Estimates, from a fitted model

# ML-estimated band gap [electronvolts]
Hg0.37Cd0.63Te, 0.61
cubic Bi1.2In0.8O3 (Ia-3), 2.77
GdNbPb2O6, 3.08
Sb1.7Ta0.3WO6, 2.69
Rb3Ta2BaS11, 2.36
Cu3NbS3.65Se0.35, 2.49
Zr0.99Hf0.01O2, 5.35
Nd3Cd9P9Zn3Sb2, 0.71
Rb1.84Tl0.16Te, 2.37
Ba3La3Co6O14, 1.72
CdCa2SO6, 5.01
IIn2KTe3, 1.73
GeIO, 2.94
AlTm3P4, 1.19
Ga5Hg4RbSe12, 1.83
Hg4As6Se13, 1.47
Na3.9K0.1Ag9Sb4S12, 2.00
Sn0.95Mg0.05O2, 3.93
trigonal Sn1.9Ge0.1Bi2Te5 (P-3m1), 0.29
Ba2Te5BiIn0.06Al0.94, 1.15
BaCa0.1Co2.9O6, 0.98
RhTmS3, 1.04
InSb0.93As0.07, 0.16
Nd0.6La5.4Ti3S14, 1.15
Eu0.7Ba0.3H2, 1.75
LiLa0.25Zn2Ga0.75O4, 3.69
La3.2Y0.8TiSe4O4, 0.49
Cd0.94Ca0.06F2, 6.93
ZnCr1.8B0.2S4, 1.68
Sr0.9La0.1HfO3, 6.10
monoclinic IrMgY2O6 (P21/c), 0.92
CsSn0.25Ge0.75Br3, 2.29